Re: ML-estimated enthalpy of formation of Th5Ge3
It's -0.79 eV/atom.